# Output of a DFT surrogate for real and hypothetical materials

Task: estimate the ML-r2SCAN meta-GGA result for the a-SiO<sub>2</sub>/a-HfO<sub>2</sub> interface with ThO_x interlayer (Th dose 3.6×10¹⁴ cm⁻²) (remark: a learned potential made the glass; this method failed a lab check; the HfO2 is largely crystalline).
Answer: threshold shift -0.413 V

Q: What does ML-r2SCAN with HSE06 band edges give for a substitutional Mo impurity at the vanadium site (Mo<sub>V</sub>) in O<sub>5</sub>TaV (space group P2<sub>1</sub>/c) (in the growth that favours it most) (remark: further charges may be stable)?
A: The formation energy with Fermi level in mid gap is -1.36 eV.